Neural-network predictions for possibly hypothetical materials.

Formula & Symmetry & Method & Remark & Result \\
\hline
CaBiBS4 & P1 & ML-r2SCAN+rVV10 & - & electron density-of-states effective mass 1.60 m_e \\
CaNi$_4$GeP$_2$ & P4/mmm & ML-DFT-r2SCAN & - & universal anisotropic index 0.96 \\
TmPtAl & P-62m & ML-DFT-r2SCAN & - & lightness in the CIE L*a*b* color space 74.2 \\
CaY$_2$Se$_2$S$_2$ & P2/m & ML-r2SCAN+SOC & - & valence-band spin-splitting coefficient α 0.0000 eV Å \\
BaMg$_2$PtAg & I4mm & ML-DFT-r2SCAN & - & lowest bare plasma energy over all polarisations 4.32 eV \\
CaY$_2$Ag$_2$O$_5$ & C2/m & ML-DFT-r2SCAN & - & F$_{vib}$(100 K) 48.0 meV/atom \\
ZnP$_2$ & P-42$_1$c & ML-DFT-r2SCAN & - & effective e$_{33}$ along the optimum direction 0.00 C m⁻² \\
Na$_6$Zn$_3$As$_2$P$_6$ & P4/ncc & ML-DFT-r2SCAN & - & F$_{vib}$(50 K) 33.2 meV/atom \\
TlLuSe$_2$ & Immm & ML-r2SCAN+rVV10 & - & F$_{vib}$(298 K) -68 meV/atom \\
Ni$_{15}$Si$_4$O$_{24}$ & P-3m1 & ML-r2SCAN+U & - & net magnetization 0.003 μB per atom \\
a-(In$_2$O$_3$)$_{0.205}$(ZnO)$_{0.398}$(SnO$_2$)$_{0.398}$ & - & ML-r2SCAN with HSE06's shift & a learned potential made the glass; this method failed a lab check & real part of the refractive index at 633 nm 2.103 \\
a-Si$_{83}$Sb$_{17}$ (at.%) & - & ML-r2SCAN+rVV10 & a learned potential made the glass & average bond length d$_{avg}$ 2.487 Å \\
monoclinic Sr$_2$B$_2$O$_5$ (001) grown on cubic LiF (100) & - & ML-r2SCAN+rVV10 & - & shortest nearest-neighbour distance across the interface 2.00 Å \\
Ca$_4$SnTe$_5$ & I4 & ML-r2SCAN+rVV10 and r2SCAN & - & total intensity of the IR-active modes 3130 km/mol \\
Bi$_{12}$In$_{19}$ReO$_{48}$ & P2$_1$ & ML-DFT-r2SCAN & - & predicted derivative of the band gap with respect to ln V -0.02 eV \\
C$_{20}$H$_{14}$Ba$_4$I$_2$N$_4$O$_2$ & P-1 & ML-r2SCAN+rVV10 shifted to the HSE06 gap & - & refractive index in the long-wavelength limit 1.86 \\
Cs$_8$CrO$_4$ & Ibam & ML-DFT-r2SCAN & - & volume magnetization μ$_{0M}$ 0.012 T \\
LaCo$_3$Ga$_2$ & R-3 & ML-DFT-r2SCAN & - & inverse volume compressibility 102 GPa \\
Ca$_2$Pd$_3$AgSb$_4$ & P-4m2 & ML-DFT-r2SCAN & - & volume-normalised absorption cross-section of a small spherical particle in water over 700–1350 nm 6.50 μm²/μm³ \\
BaSnTeO$_6$ & C2 & ML-r2SCAN+U & - & stiffness matrix element C$_{13}$ 53 GPa \\
YScTe3 & Fdd2 & ML-r2SCAN and r2SCAN+rVV10 & - & ε$_{ion}$ 9.4 \\
AcNbO$_3$(TeO$_3$) & P-1 & ML-DFT-r2SCAN & - & valence-band Fröhlich constant 5.8 \\
Na$_2$MnCuO$_4$ & Pc & ML-r2SCAN+U and HSE06 & - & hydrostatic d coefficient magnitude 3.33 pC/N \\
Sc6Sn5 & Ibam & ML-DFT-r2SCAN & - & plasma frequency along the direction where it is lowest 1.32 eV \\